Neural-network predictions for materials that may not exist

1. lithium oxide (110) (antifluorite type)–nickel(001) interface: ML-r2SCAN+rVV10 with HSE06 band edges electron barrier height 3.47 eV